Formula; Space group; Case; Theory; Remark; Result
AlAgSeTe(010) surface; Cc; from the bulk band edges; ML-HSE06 hybrid DFT; -; IP 5.9 eV
ZnAlGaS4; I-4; -; ML-r2SCAN meta-GGA; -; electron effective mass 0.3 m₀
Fe2Si2O7; P31; (11-20) surface; ML-r2SCAN meta-GGA; -; IP 7.3 eV
CdAg₃(112) surface; I4/mmm; -; an ML model of the study of adsorption in HSE06+D4 (starting from r2SCAN's structures); -; adsorption energy of fluorine from HSE06 with the D4 dispersion correction -0.1 eV
amorphous Si14As4S68Se14; -; -; an ML model of a learned potential; -; mass density (ρ) 2.2 g cm⁻³
CoPt (001)/La₃TaS₇ (001) [Cmcm] interface; -; -; ML-r2SCAN+rVV10 with HSE06 band edges; this method failed a lab check; barrier height Φ_Bn 0.1 eV
a-As₅₄Te₂₆S₁₃Se₇; -; -; ML-r2SCAN+rVV10; a learned potential made the glass; formation energy per atom 0.1 eV per atom
Pr₃CF₅; C2/m; -; ML-r2SCAN+rVV10; -; E_form -3.4 eV per atom